# Machine-learning estimates for possibly hypothetical materials (not simulated directly)

We ran ML-r2SCAN on CaMg5Rh6 (Immm) and found that its volume is 15.4 Å³/atom.
We ran ML-r2SCAN on Y₂ScGa₂SnPd₄ (Amm2, #38) and found that its volume is 18.9 Å³/atom.